Surrogate-model predictions

formula	functional	remark	work of separation [J/m²]
fluorite-type NiSi<sub>2</sub>(111)/zircon-type HfSiO<sub>4</sub>(101)	ML-predicted r²SCAN+rVV10	this method failed a lab check: work of separation	1.02
hexagonal ZrB<sub>2</sub>(11-20)/orthorhombic Pd<sub>2</sub>B(101)	ML-predicted r²SCAN+rVV10	-	3.47
P6/mmm HfB2(0001) on P63/mcm Zr5Al3C(0001)	ML-predicted r²SCAN+rVV10	-	5.4
tetragonal TaO<sub>2</sub>(100)/cubic AcH<sub>2</sub>(111)	ML-predicted r²SCAN+rVV10	-	1.6
rock-salt ThSe(100)/β-YSF(10-10)	ML-predicted r²SCAN+rVV10	this method failed a lab check: work of separation	0.55
hexagonal Re(10-10)/cubic YB<sub>12</sub>(100)	ML-predicted r²SCAN+rVV10	-	5
cubic CaSe(100)/orthorhombic Sr<sub>3</sub>P<sub>4</sub>(100)	ML-predicted r²SCAN+rVV10	-	0.47
D0a TaNi<sub>3</sub>(001)/monoclinic Nb<sub>2</sub>O<sub>5</sub>(100)	ML-predicted r²SCAN+rVV10	this method failed a lab check: work of separation	1.58
Imm2 Cu2SnTe3(101) on I41/amd Sn(101)	ML-predicted r²SCAN+rVV10	-	0.71
Pt(111)/Ca-ended CaTiO<sub>3</sub>(010)	ML-predicted r²SCAN+rVV10	this method failed a lab check: a work of adhesion's change between two substrates	1.27
Fm-3m LaSb(100) on P63/mmc TaS2(0001)	ML-predicted r²SCAN+rVV10	-	0.98
hexagonal NiSb(10-11)/orthorhombic AuSn<sub>4</sub>(001)	ML-predicted r²SCAN+rVV10	-	1.9
Cd(0001) on C-ended WC(0001) (tungsten carbide structure)	ML-predicted r²SCAN+rVV10	this method has passed no lab check, and failed one on pairs that react	2.03
Pm-3m LaMg(110) on Fd-3m ZnAl2O4(110)	ML-predicted r²SCAN+rVV10	this method failed a lab check: work of separation	2.09
tetragonal Ir<sub>3</sub>Si(001)/triclinic HfZrO<sub>4</sub>(001) [baddeleyite (001)]	ML-predicted r²SCAN+rVV10	this method failed a lab check: work of separation	1.87
tetragonal TiH<sub>2</sub>(101)/tetragonal Zr<sub>2</sub>Si(101)	ML-predicted r²SCAN+rVV10	-	2.25
orthorhombic RuSb<sub>2</sub>(101)/tetragonal SnO<sub>2</sub>(100)	ML-predicted r²SCAN+rVV10	-	1.08
cubic RhSi(100)/rock-salt CdO(100)	ML-predicted r²SCAN+rVV10	this method failed a lab check: work of separation	2.13
TiSi<sub>2</sub>(021) (Cmcm)/tetragonal CuAlSe<sub>2</sub>(101)	ML-predicted r²SCAN+rVV10	this method failed a lab check: work of separation	0.97
fcc Cu(110)/SiO<sub>2</sub>(110) (I-42d)	ML-predicted r²SCAN+rVV10	this method failed a lab check: work of separation	1.48
fcc Au(111)/AlB2-type YSi<sub>2</sub>(10-11)	ML-predicted r²SCAN+rVV10	-	2.08
rhombohedral KNdTe<sub>2</sub>(0001)/orthorhombic KO(111)	ML-predicted r²SCAN+rVV10	-	0.75
bcc Na(100)/tetragonal Ca<sub>4</sub>As<sub>2</sub>O(101)	ML-predicted r²SCAN+rVV10	this method failed a lab check: work of separation	0.64
Cmcm CrB(021) on F-43m GaP(110)	ML-predicted r²SCAN+rVV10	this method failed a lab check: work of separation	3.27
α-Pt<sub>2</sub>Si(101)/orthorhombic YSi(111)	ML-predicted r²SCAN+rVV10	-	2.93
fcc Pt(111)/cubic In<sub>2</sub>O<sub>3</sub>(100)	ML-predicted r²SCAN+rVV10	this method failed a lab check: work of separation	1.66
TaN(10-10) (P-6m2)/tetragonal LaCuOS(001)	ML-predicted r²SCAN+rVV10	this method failed a lab check: work of separation	1.27
α2-Ti<sub>3</sub>Al(0001)/orthorhombic LaInO<sub>3</sub>(110)	ML-predicted r²SCAN+rVV10	this method failed a lab check: work of separation	3.42
Im-3m Na(110) on Pnma CaH2(100)	ML-predicted r²SCAN+rVV10	this method failed a lab check: work of separation	0.5
P63/mmc Sr(10-11) on Im-3m Na(100)	ML-predicted r²SCAN+rVV10	-	0.56
hexagonal Ni<sub>3</sub>N(11-21)/δ-Ni<sub>2</sub>Si(001)	ML-predicted r²SCAN+rVV10	-	3.88
B2 VTc(100)/cubic VN(100)	ML-predicted r²SCAN+rVV10	-	5.7